Al2Ba3P4 (C2/c), (101) slab, from the bulk band edges | ML-HSE06 | valence band maximum below the vacuum level 3.72 eV